This document contains no calculations or measurements, only machine-learned estimates of what each named method would give. Some random noise has been added.

In estimated HSE06, the neutral complex binding energy associated with the nearest-neighbour pair of one N atom in place of a host Si atom and Ti on the Si sublattice in silicon is 2.33 eV.
We consider a single vanadium interstitial bound to a vacant site bordered by four Te in substitutional positions in Si, for which the estimated HSE06 incremental binding energy (separate cluster and interstitial minus the combined complex, all neutral) is 0.49 eV.
In the case of a single Y atom replacing Mo with one O atom adsorbed on the sheet as its nearest neighbour in monolayer MoS2, the neutral-state binding energy from estimated HSE06 is 1.4 eV.
For SiGe, ordered as zinc blende (the real alloy is random) with Ta substituting for Si sitting right next to an extra Pt atom between lattice sites (remark: all defects neutral), the pair binding energy at the estimated HSE06 level of theory is 1.3 eV.
The relaxed interfacial work of separation for the Ni(111)/cubic perovskite-type KTaO3(110) stack with 3.3 atoms/nm² of H between the layers (remark: not checked against measurements), according to estimated r2SCAN, is 0.7 J/m2.
Note on one Fe atom in an interstitial position at the interface between LaOs2 and Si(111) (remark: an idealized interface): segregation energy (minimum dopant energy over interface sites minus its energy within the semiconductor) with estimated r2SCAN is about -1.8 eV.
Within estimated HSE06, the total cluster binding energy for a dopant-vacancy complex of composition Sn2AsV in Si (remark: all defects neutral) comes to 3.3 eV.
In the case of a substitutional C atom at the interface that Si(111) forms with Y3Ge5 (AlB2 type with ordered vacancies) (remark: an idealized interface), the energy of segregation (dopant at the optimal interface site minus dopant in the semiconductor) from estimated r2SCAN is about 0.52 eV.
Property: binding energy (energy released when two neutral defects form a neutral pair); system: one Ga atom in place of a host Cu atom as a nearest neighbour of one Sc atom in place of a host Cu atom in Cu2O; estimated HSE06 value: 0.8 eV.
If estimated r2SCAN is used for Cd(0001) on LiTaO3(11-20) (lithium niobate structure) with C at 12.3 atoms per nm² between them (remark: not checked against measurements), the resulting interfacial work of separation (both surfaces relaxed, impurity retained by the one that binds it more strongly) is 0.4 J/m².
The work of separation after relaxation that estimated r2SCAN assigns to a film of CuAu(101) on Zr-ended ZrB2(0001) (aluminium diboride structure) with 9.0 atoms of N per square nanometre at the interface (remark: not checked against measurements) is 1.5 J/m2.
